Estimated by a model fitted to DFT

When PdTe2(0001) on top of GaAs(111)B is calculated with estimated r²SCAN+rVV10 (remark: this method failed a lab check: work of separation), the work of separation is 0.7 J m-2.

When YVO4(100) on top of t-HfO2(101) is calculated with estimated r²SCAN+rVV10, the work of separation is 1.4 J m-2.

When Ta2Te3(20-1) on top of cubic TaN(100) is calculated with estimated r²SCAN+rVV10, the work of separation is 1.1 J m-2.

We ran estimated r²SCAN+rVV10 on the interface between Ca(001) and TaN(110) (rock salt type) (remark: this method has passed no lab check, and failed one on pairs that react) and found that its work of separation is 2.9 J m-2.

When Pt2B(0001) on top of SrBi2O4(100) is calculated with estimated r²SCAN+rVV10 (remark: this method failed a lab check: work of separation), the work of separation is 0.7 J m-2.

When Fm-3m Pd(111) on Fddd TiGe2(010) is calculated with estimated r²SCAN+rVV10, the work of separation is 3.6 J m-2.

We ran estimated r²SCAN+rVV10 on AuI(001) on top of Sr4As2O(001) and found that its work of separation is 0.4 J m-2.

When LiPb(11-20) on top of TaSb2(20-1) is calculated with estimated r²SCAN+rVV10, the work of separation is 0.9 J m-2.

When CaMg2As2(10-11) on top of SnSe(010) (Cmcm) is calculated with estimated r²SCAN+rVV10, the work of separation is 0.6 J m-2.

When Ho2O2Se(01-11) on top of BaCu2S2(001) is calculated with estimated r²SCAN+rVV10, the work of separation is 1 J m-2.

When ThRh3(110) on top of Nb2Se9(001) is calculated with estimated r²SCAN+rVV10 (remark: this method failed a lab check: work of separation), the work of separation is 2.3 J m-2.

When Pm-3m ErMg(111) on R3m MoS2(0001) is calculated with estimated r²SCAN+rVV10 (remark: this method failed a lab check: work of separation), the work of separation is 1.8 J m-2.

When Ta2Ni(101) on top of Al(100) is calculated with estimated r²SCAN+rVV10, the work of separation is 4.3 J m-2.

We ran estimated r²SCAN+rVV10 on TiH2(101) on top of NbP(001) and found that its work of separation is 3.2 J m-2.

We ran estimated r²SCAN+rVV10 on I4/m CsAgO(110) on P42/nmc HfO2(101) and found that its work of separation is 0.5 J m-2.

We ran estimated r²SCAN+rVV10 on Zr2Ni(110) on top of CoSn2(110) and found that its work of separation is 4.2 J m-2.

When Cs2S(001) on top of Cs2HgO2(001) is calculated with estimated r²SCAN+rVV10, the work of separation is 0.3 J m-2.

When Bi3Se4(0001) on top of MgBe2N2(0001) is calculated with estimated r²SCAN+rVV10 (remark: this method failed a lab check: work of separation), the work of separation is 0.3 J m-2.

When TiW(100) [bcc (100)] on top of Mo5Ge3(110) is calculated with estimated r²SCAN+rVV10, the work of separation is 4.2 J m-2.

When TiSe2(0001) on top of TaB(010) is calculated with estimated r²SCAN+rVV10, the work of separation is 2.5 J m-2.

When the interface between Ca(001) and Sr-terminated orthorhombic perovskite-structured SrZrO3(101) is calculated with estimated r²SCAN+rVV10 (remark: this method failed a lab check: a work of adhesion's change between two substrates), the work of separation is 0.6 J m-2.

We ran estimated r²SCAN+rVV10 on ScS(100) on top of GaAs(100) (remark: this method failed a lab check: work of separation) and found that its work of separation is 0.8 J m-2.

We ran estimated r²SCAN+rVV10 on WC(10-10) on top of CrB(111) and found that its work of separation is 4.6 J m-2.

When the interface between Tl(0001) and In2O3(0001) (corundum type) is calculated with estimated r²SCAN+rVV10 (remark: this method failed a lab check: a work of adhesion's change between two substrates), the work of separation is 1.1 J m-2.